Properties predicted by machine learning for real and hypothetical materials:

K₂Al₂O₉As₂ (P1̄, no. 2) | ML-r2SCAN meta-GGA | predicted logarithmic volume derivative of the minimum direct bandgap: -1.8 eV
LaMgGaSe4 (P3m1) | ML-DD-r2SCANH with spin-orbit coupling | DD-r²SCANH E_g(min. direct) − E_g(fundamental): 0.01 eV